Estimated by a model fitted to DFT

When Br atom at an interstitial site, q = +1 in GaP (space group F-43m) (zinc-blende) is calculated with ML-estimated HSE06, the migration barrier is 1.31 eV.
When the Al_Zr substitutional defect with the Hf monovacancy as its nearest neighbour in HfZrO4 (space group Pc) (an ordered alloy) is calculated with surrogate HSE06, the association energy for Al_Zr(0) + v_Hf(0) → Al_Zr–v_Hf(0) is 1.02 eV.
We ran estimated HSE06 on a single Cr interstitial in the first coordination shell of one Fe atom in place of a host Hf atom in monoclinic HfO2 (space group P21/c) (remark: shallow levels aren't counted) and found that its ε(+4/+3) − E_V is 0.32 eV.
We ran ML-HSE06 on the 1NN complex of one Y atom in place of a host Al atom with Cd occupying one Al site in alpha-Al2O3 (space group R-3c) (remark: shallow levels aren't counted) and found that its transition level above valence band (+1/0) is 0.59 eV.
When the K_C-O_i pair in 3C-SiC (space group F-43m) is calculated with estimated HSE06, the binding energy of the neutral pair is 1.52 eV.
We ran ML-estimated HSE06 on Ru interstitial in charge state +1 in rutile TiO2 and found that its migration enthalpy is 1.44 eV.
When B at a site normally held by Ga immediately neighbouring an interstitial H atom in monoclinic Ga2O3 is calculated with ML-estimated HSE06, the neutral binding energy is 0.57 eV.
We ran ML-HSE06 on a complex of a B_Si substitution and a Li_i interstitial in silicon and found that its binding energy (positive if they attract) (B_Si(-1) + Li_i(+1) → B_Si–Li_i(0)) is 0.34 eV.
We ran ML-predicted HSE06 on arsenic at an oxygen site paired with gallium substituting for silicon in α-quartz SiO2 and found that its complex binding energy for total charge +1 is 3.61 eV.
When Sc on Zr's site next to W on Zr's site in baddeleyite (ZrO2) is calculated with surrogate HSE06, the binding energy with pair and constituents neutral is 3.23 eV.
We ran ML-estimated HSE06 on a nearest-neighbor pair of In replacing a Ga atom and Cl on the As site in zinc-blende GaAs (space group F-43m) and found that its energy released by the reaction Cl_As(0) + In_Ga(0) → Cl_As–In_Ga(0) is 0.42 eV.
When B on Y's site next to N on O's site in bixbyite Y2O3 is calculated with ML-HSE06 (remark: shallow levels aren't counted), the energy of the +4/+3 transition above the valence band top is 1.1 eV.